Learned estimates of DFT results for known or invented materials

Within ML-HSE06 + SOC, a Ga₀.₁₈₇₅In₀.₈₁₂₅P/Ga₀.₃₇₅Al₀.₆₂₅As heterostructure, coherently strained to (001)-oriented GaAs (remark: this method failed a lab check) is found to have an electron barrier from the first layer into the second of 0.42 eV.
Within ML-HSE06 + SOC, In0.3125Al0.4375Ga0.25N/Mg0.1875Cd0.25Zn0.5625O on GaN(0001) (remark: this method failed a lab check) is found to have an electron barrier from the first layer into the second of -0.29 eV.
Within ML-HSE06 + SOC, a Ge₀.₇₅Si₀.₂₅/GaSb₀.₅As₀.₅ heterostructure, coherently strained to (001)-oriented Si₀.₅₉Ge₀.₄₁ (remark: this method failed a lab check) is found to have an electron barrier from the first layer into the second of 0.11 eV.
Within ML-HSE06 + SOC, a Cd₀.₅Hg₀.₅S/Al₀.₅Ga₀.₅As₀.₇₅Sb₀.₂₅ heterostructure, coherently strained to (110)-oriented InP (remark: this method failed a lab check) is found to have an electron barrier from the first layer into the second of 1.12 eV.
Within ML-HSE06 + SOC, a Ga₀.₆₈₇₅Al₀.₃₁₂₅As/In₀.₁₂₅Ga₀.₈₇₅As₀.₂₅P₀.₇₅ heterostructure, coherently strained to (001)-oriented GaAs (remark: this method failed a lab check) is found to have an electron barrier from the first layer into the second of -0.01 eV.
an In₀.₁₂₅Ga₀.₈₇₅As₀.₁₈₇₅Sb₀.₈₁₂₅/In₀.₃₁₂₅Al₀.₀₆₂₅Ga₀.₆₂₅As heterostructure, coherently strained to (001)-oriented InP was studied in ML-HSE06 + SOC (remark: this method failed a lab check), where its electron barrier from the first layer into the second equals -0.51 eV.
Within ML-HSE06 + SOC, an In₀.₇₅Al₀.₁₈₇₅Ga₀.₀₆₂₅As/InP₀.₅As₀.₅ heterostructure, coherently strained to (001)-oriented GaAs (remark: this method failed a lab check) is found to have an electron barrier from the first layer into the second of -0.05 eV.
Within ML-HSE06 + SOC, a Ga₀.₁₂₅In₀.₈₇₅As/In₀.₅₆₂₅Al₀.₄₃₇₅As₀.₇₅Sb₀.₂₅ heterostructure, coherently strained to (001)-oriented InAs (remark: this method failed a lab check) is found to have an electron barrier from the first layer into the second of 0.61 eV.
Within ML-HSE06 + SOC, a Ge₀.₉₃₇₅Si₀.₀₆₂₅/Si heterostructure, coherently strained to (110)-oriented Ge (remark: this method failed a lab check) is found to have an electron barrier from the first layer into the second of -0.44 eV.
Within ML-HSE06 + SOC, an InP/GaSb₀.₅₆₂₅As₀.₄₃₇₅ heterostructure, coherently strained to (001)-oriented Si₀.₀₃Ge₀.₉₇ (remark: this method failed a lab check) is found to have an electron barrier from the first layer into the second of 0.33 eV.
a Cd₀.₆₂₅Zn₀.₃₇₅Se/MgSe₀.₅₆₂₅S₀.₄₃₇₅ heterostructure, coherently strained to (001)-oriented Zn₀.₃₁₂₅Mg₀.₆₈₇₅Te was studied in ML-HSE06 + SOC (remark: this method failed a lab check), where its electron barrier from the first layer into the second equals 1.11 eV.
a CdS₀.₀₆₂₅Se₀.₆₂₅Te₀.₃₁₂₅/In₀.₁₈₇₅Al₀.₆₈₇₅Ga₀.₁₂₅As₀.₅₆₂₅Sb₀.₄₃₇₅ heterostructure, coherently strained to (001)-oriented GaAs was studied in ML-HSE06 + SOC (remark: this method failed a lab check), where its electron barrier from the first layer into the second equals 0.76 eV.
an AlSb₀.₃₁₂₅As₀.₆₈₇₅/Mg₀.₄₃₇₅Hg₀.₅₆₂₅S heterostructure, coherently strained to (001)-oriented ZnTe was studied in ML-HSE06 + SOC (remark: this method failed a lab check), where its electron barrier from the first layer into the second equals -0.88 eV.
Within ML-HSE06 + SOC, Al0.1875Ga0.8125Sb/AlP0.4375Sb0.5625 on GaSb(001) (remark: this method failed a lab check) is found to have an electron barrier from the first layer into the second of -0.22 eV.
Within ML-HSE06 + SOC, a Zn₀.₆₈₇₅Cd₀.₃₁₂₅S₀.₃₁₂₅Se₀.₆₈₇₅/Mg₀.₈₇₅Zn₀.₁₂₅S heterostructure, coherently strained to (001)-oriented GaAs (remark: this method failed a lab check) is found to have an electron barrier from the first layer into the second of 0.82 eV.
an In₀.₈₇₅Al₀.₁₂₅As₀.₅₆₂₅P₀.₄₃₇₅/GaAs heterostructure, coherently strained to (001)-oriented In₀.₅Al₀.₅As was studied in ML-HSE06 + SOC (remark: this method failed a lab check), where its electron barrier from the first layer into the second equals 0.02 eV.
Si0.09375Ge0.90625/GaAs0.25P0.75 on GaAs(110) was studied in ML-HSE06 + SOC (remark: this method failed a lab check), where its electron barrier from the first layer into the second equals 0.20 eV.
a GaAs/In₀.₅Ga₀.₅As₀.₁₂₅P₀.₈₇₅ heterostructure, coherently strained to (110)-oriented GaAs was studied in ML-HSE06 + SOC (remark: this method failed a lab check), where its electron barrier from the first layer into the second equals 0.12 eV.
a MgTe₀.₇₅S₀.₂₅/MgTe₀.₅₆₂₅Se₀.₄₃₇₅ heterostructure, coherently strained to (001)-oriented GaSb was studied in ML-HSE06 + SOC (remark: this method failed a lab check), where its electron barrier from the first layer into the second equals -0.06 eV.
an Al₀.₈₇₅Ga₀.₁₂₅As₀.₃₇₅Sb₀.₆₂₅/InAs heterostructure, coherently strained to (001)-oriented InP was studied in ML-HSE06 + SOC (remark: this method failed a lab check), where its electron barrier from the first layer into the second equals -1.12 eV.
Within ML-HSE06 + SOC, In0.5625Al0.25Ga0.1875As/Al0.75Ga0.25As0.375Sb0.625 on InP(001) (remark: this method failed a lab check) is found to have an electron barrier from the first layer into the second of 0.78 eV.
a Ge₀.₇₈₁₂₅Si₀.₂₁₈₇₅/In₀.₁₂₅Al₀.₀₆₂₅Ga₀.₈₁₂₅As₀.₇₅P₀.₂₅ heterostructure, coherently strained to (001)-oriented Si was studied in ML-HSE06 + SOC (remark: this method failed a lab check), where its electron barrier from the first layer into the second equals 0.08 eV.
Within ML-HSE06 + SOC, a Ga₀.₁₂₅Al₀.₈₇₅As/AlP₀.₀₆₂₅As₀.₉₃₇₅ heterostructure, coherently strained to (001)-oriented Si (remark: this method failed a lab check) is found to have an electron barrier from the first layer into the second of -0.06 eV.
a GaSb/GaSb₀.₁₈₇₅As₀.₈₁₂₅ heterostructure, coherently strained to (001)-oriented GaAs was studied in ML-HSE06 + SOC (remark: this method failed a lab check), where its electron barrier from the first layer into the second equals -0.18 eV.
Within ML-HSE06 + SOC, a GaSb₀.₈₇₅As₀.₁₂₅/GaSb heterostructure, coherently strained to (001)-oriented AlSb (remark: this method failed a lab check) is found to have an electron barrier from the first layer into the second of 0.18 eV.
a GaN/In₀.₀₆₂₅Al₀.₇₅Ga₀.₁₈₇₅N heterostructure, coherently strained to (10−10)-oriented GaN was studied in ML-HSE06 + SOC (remark: this method failed a lab check), where its electron barrier from the first layer into the second equals 0.56 eV.
Within ML-HSE06 + SOC, a ZnTe₀.₅Se₀.₅/CdSe heterostructure, coherently strained to (001)-oriented GaAs (remark: this method failed a lab check) is found to have an electron barrier from the first layer into the second of -1.14 eV.
an In₀.₈₇₅Ga₀.₁₂₅As₀.₄₃₇₅P₀.₅₆₂₅/In₀.₃₁₂₅Al₀.₆₈₇₅As₀.₆₈₇₅P₀.₃₁₂₅ heterostructure, coherently strained to (001)-oriented GaAs was studied in ML-HSE06 + SOC (remark: this method failed a lab check), where its electron barrier from the first layer into the second equals 0.54 eV.
Within ML-HSE06 + SOC, a GaSb₀.₀₆₂₅As₀.₉₃₇₅/In₀.₁₂₅Al₀.₆₂₅Ga₀.₂₅As heterostructure, coherently strained to (001)-oriented GaAs (remark: this method failed a lab check) is found to have an electron barrier from the first layer into the second of 0.32 eV.
an In₀.₇₅Ga₀.₂₅As₀.₇₅Sb₀.₂₅/Ga₀.₃₇₅In₀.₆₂₅As heterostructure, coherently strained to (001)-oriented InP was studied in ML-HSE06 + SOC (remark: this method failed a lab check), where its electron barrier from the first layer into the second equals -0.05 eV.
Within ML-HSE06 + SOC, an In₀.₁₈₇₅Al₀.₀₆₂₅Ga₀.₇₅N/Ga₀.₆₂₅Al₀.₃₇₅N heterostructure, coherently strained to (0001)-oriented GaN (remark: this method failed a lab check) is found to have an electron barrier from the first layer into the second of 0.88 eV.
Within ML-HSE06 + SOC, a Zn₀.₉₃₇₅Mg₀.₀₆₂₅S₀.₆₈₇₅Te₀.₃₁₂₅/AlSb₀.₀₆₂₅As₀.₉₃₇₅ heterostructure, coherently strained to (001)-oriented Zn₀.₉₃₇₅Cd₀.₀₆₂₅Se (remark: this method failed a lab check) is found to have an electron barrier from the first layer into the second of 0.07 eV.